# Values estimated by a neural network for materials that may not exist

ML-r²SCAN run on Ti5Sn3/indium phosphide (110) interface finished: specific interfacial energy = -0.38 J/m^2
ML-r²SCAN run on Ti3Pd on a-Al2O3, with 7 O/nm² at the interface (remark: a learned potential made the glass) finished: work of adhesion Wad for rigid separation = 2.80 J/m^2
ML-r²SCAN run on InYTlKSe4 (P1) finished: incompressibility = 30.5 GPa
ML-r2SCAN+rVV10 run on amorphous As20S58Se22 (remark: a learned potential made the glass) finished: density (d) = 3.04 g/cm³
ML-r2SCAN+rVV10 run on Al2CaTe4 (Cccm), (011) face, from the bulk band edges finished: E_vac − E_VBM = 5.83 eV
ML-r2SCAN and HSE06 run on GaCrTiLiO7 (P1) finished: total (electronic + ionic) dielectric constant = 18.3
ML-r2SCAN with HSE06's shift run on amorphous SiO2–P2O5–ZrO2 (84.8 mol% SiO2, 8.7 mol% P2O5, 6.5 mol% ZrO2) (remark: a learned potential made the glass; this method failed a lab check) finished: predicted Eg (Tauc) = 6.35 eV
ML-r2SCAN+rVV10 run on amorphous ZnO–In2O3–HfO2–Al2O3 (59.3 mol% ZnO, 15.4 mol% In2O3, 17.3 mol% HfO2, 8 mol% Al2O3) (remark: a learned potential made the glass) finished: density (d) = 6.35 g/cm³
ML-r²SCAN run on Ga16Co47Al (Fmm2) finished: enthalpy of formation = -0.08 eV/atom
ML-r2SCAN+rVV10 run on Nb2AuSe4 (R-3m), (0001) face finished: work function Φ = 5.65 eV
ML-r²SCAN run on TaZr on amorphous HfO2 (remark: a learned potential made the glass) finished: work of adhesion Wad for rigid separation = 3.48 J/m^2
ML-r2SCAN+rVV10 run on Ag2Ca3Br8 (R-3m), neutral Br vacancy, Br-rich finished: E_f = 3.36 eV
ML-r2SCAN+rVV10 run on AuPdIr2N4O16 (P21) finished: predicted bandgap energy = 0.29 eV
ML-r²SCAN run on Zr3O2 (Ama2), neutral O vacancy, O-rich finished: E_f = 5.75 eV
ML-r²SCAN run on Zr3Cu4Si2/diamond(110) interface finished: specific interfacial energy = 3.43 J/m^2
ML-r²SCAN run on PdCuZn3 (Pnma), (015) surface finished: work function Φ = 4.58 eV